Task: estimate the ML-HSE06 hybrid DFT result for MgMn$_{3}$O$_{4}$ [Pm$\bar{3}$m].
Answer: ε$_{∞}$ 4.2

Task: estimate the ML-r2SCAN meta-GGA result for BaMgSn [Pnma].
Answer: electronic part of the relative permittivity at the r²SCAN level 21